# Values estimated by a neural network (not calculations)

Q: What does ML-r2SCAN give for glassy Ni56Zr17Zn16Si11 (at.%) (remark: a learned potential made the glass)?
A: The ρ is 7.86 g/cm^3.